Properties predicted by machine learning (not first-principles results):

When tetragonal CaRuRhMg₂ (I4̄m2) is calculated with ML-r2SCAN, the bulk modulus B_0 is 73 GPa.
When the hexagonal Ru (0001)/hexagonal Y₅Ge₃ (101̄0) interface is calculated with ML-r²SCAN+rVV10 (remark: this method failed a lab check), the separation work is 3.7 J/m².
We ran ML-r2SCAN on a dilute Ge solute in Rh (Fm-3m) and found that its ΔH_sol (elemental solute reference) is -0.8 eV.
We ran ML-r²SCAN+rVV10 on trigonal Mn₃Cr₂Te₈(0001) (P3̄m1) and found that its surface energy σ is 0.3 J/m².
We ran ML-vdW-DF3-opt2 on Ti2Te (R-3m) and found that its ΔH_f is -0.4 eV/atom.
We ran ML-r²SCAN+U on monoclinic TlTaO₄ (C2/m) and found that its shear modulus μ is 37 GPa.
We ran ML-r2SCAN on monoclinic Sc₄ZrRh (C2/m) and found that its shear modulus μ is 38 GPa.
We ran ML-r²SCAN+U and HSE06 on rhombohedral MnWO₃ (R3̄) and found that its ε_s is 21.
When ZrSiSe/monolayer ZrNCl is calculated with ML-r²SCAN+rVV10, the work per unit area to rigidly separate the interface is 0.2 J/m².
When amorphous B₀.₆₄Ti₀.₃₆O₁.₆₈ is calculated with ML-r2SCAN (remark: a learned potential made the glass), the predicted bandgap energy with band tails included is 3.0 eV.
When a-Si₀.₈Zr₀.₂O₂ on a 4H-SiC substrate is calculated with ML-r²SCAN with hybrid band edges (remark: a learned potential made the glass; this method failed a lab check), the conduction band offset (Si₀.₈Zr₀.₂O₂ relative to 4H-SiC) is 2.4 eV.
We ran ML-PBEsol on Pd5As3 (P4/ncc) and found that its bulk modulus B_0 is 150 GPa.
When the Ga₀.₆₂₅In₀.₃₇₅As–Al₀.₅In₀.₅P heterointerface (substrate: GaP(001)) is calculated with ML-HSE06 + SOC (remark: this method failed a lab check), the VBO (In₀.₃₇₅Ga₀.₆₂₅As − In₀.₅Al₀.₅P) is 1.0 eV.
We ran ML-r²SCAN+U on orthorhombic MnInPO₄ (Pna2₁) and found that its bulk modulus B_0 is 49 GPa.
When orthorhombic K₂GeSeS₂ (Imm2) is calculated with ML-r2SCAN, the direction-averaged phonon thermal conductivity of the isotopically pure crystal at room temperature from the Boltzmann transport equation with r2SCAN is 0.8 W m-1 K-1.
We ran ML-r2SCAN on a TiS contact to SiGe (110) and found that its interfacial energy γ is 1.2 J/m².
When triclinic C₂₀H₂₄Mo₂O₁₄K₂(001) (P1̄) (from the bulk band edges) is calculated with ML-r²SCAN+rVV10, the VBM depth below vacuum is 4.8 eV.
When Os(0001) on Mg-ended KMgF3(001) (cubic perovskite structure) is calculated with ML-r²SCAN+rVV10 with HSE06 band edges, the φ_Bn is 5.1 eV.
When rhombohedral Zn₃Ti₂(0001) (R3̄m) is calculated with ML-r2SCAN, the electron work function is 4.3 eV.
When amorphous Si65B19Zr16 oxide is calculated with ML-r²SCAN+rVV10 (remark: a learned potential made the glass), the volumetric mass density is 2.6 g/cc.
When Sn and Sc on each other's sites in cubic Sc₃SnC (Pm3̄m) (charge: 0) is calculated with ML-r2SCAN, the E_f (close antisite pair) is 6.4 eV.
When monolayer TiS3 on NbN(100) is calculated with ML-r²SCAN+rVV10 with HSE06 band edges (remark: this method failed a lab check), the φ_Bn is 0.1 eV.
When triclinic Sr₅Mg₆In₂Si₄Au₂ (P1̄) is calculated with ML-r2SCAN, the ΔH_f is -0.5 eV/atom.
We ran ML-r2SCAN on tetragonal MgZn₂Ag₆O₆ (P4₃2₁2) and found that its bulk modulus B_0 is 117 GPa.
When cubic Dy₂O₃ (110) on cubic CaS (100) is calculated with ML-r²SCAN+rVV10 with HSE06 band edges (remark: 4f levels left out), the VBO (Dy₂O₃ − CaS) is -1.6 eV.
When amorphous gallium titanium oxynitride (Ti/(Ga+Ti) = 0.09, N/(N+O) = 0.11) is calculated with ML-HSE06 (remark: a learned potential made the glass), the predicted bandgap energy with band tails included is 3.7 eV.
We ran ML-r2SCAN on a dilute Y solute in copper and found that its ΔH_sol (elemental solute reference) is 1.1 eV.
When amorphous Al₀.₄Hf₀.₃₅Zr₀.₂₅O₁.₈ is calculated with ML-r²SCAN+rVV10 (remark: a learned potential made the glass), the volumetric mass density is 6.3 g/cc.
We ran ML-HSE06 on orthorhombic Mg₅Se₃S₂ (Cmc2₁) and found that its high-frequency dielectric constant ε_∞ is 4.1.
When monoclinic RuRh₂B₂ (C2/m) is calculated with ML-r2SCAN, the ΔH_f is -0.3 eV/atom.
We ran ML-r²SCAN with HSE06's shift on amorphous Ge₀.₅₂Te₀.₁₄Se₀.₃₄ (remark: a learned potential made the glass; this method failed a lab check) and found that its predicted Tauc-plot optical bandgap is 0.6 eV.
We ran ML-r2SCAN on tetragonal Zn₁₃Ni₂Pd₁₀Rh₆Au (P4/mmm) and found that its predicted bandgap energy is 0.0 eV.